Surrogate-model predictions

When an orthorhombic HfSi(210)/tetragonal AgYTe2(001) stack is calculated with ML-estimated r2SCAN+rVV10 (remark: this method failed a lab check: work of separation), the work per unit area to separate the interface into two free surfaces is 0.86 J/m².

When a NaCl-type HoAs(100)/cubic NiAl(110) stack is calculated with ML-estimated r2SCAN+rVV10, the work per unit area to separate the interface into two free surfaces is 1.55 J/m².

When an orthorhombic As2O5(100)/cubic AlSb(100) stack is calculated with ML-estimated r2SCAN+rVV10, the work per unit area to separate the interface into two free surfaces is 2.82 J/m².

When a rhombohedral PdCoO2(01-15)/rock-salt PaAs(100) stack is calculated with ML-estimated r2SCAN+rVV10, the work per unit area to separate the interface into two free surfaces is 3.44 J/m².

We ran ML-estimated r2SCAN+rVV10 on Pm-3m TiRu(110) on Im-3m V(100) and found that its work per unit area to separate the interface into two free surfaces is 4.4 J/m².

When a Na(110)/tugarinovite-type MoO2(100) stack is calculated with ML-estimated r2SCAN+rVV10 (remark: this method has passed no lab check, and failed one on pairs that react), the reversible work per unit area to separate the interface into two free surfaces is 1.35 J/m².

When a Sn(100)/bismite-type Bi2O3(−101) stack is calculated with ML-estimated r2SCAN+rVV10 (remark: this method failed a lab check: a work of adhesion's change between two substrates), the reversible work per unit area to separate the interface into two free surfaces is 0.6 J/m².

We ran ML-estimated r2SCAN+rVV10 on a cubic RuAl(100)/tetragonal SrS2(112) stack (remark: this method failed a lab check: work of separation) and found that its work per unit area to separate the interface into two free surfaces is 3.19 J/m².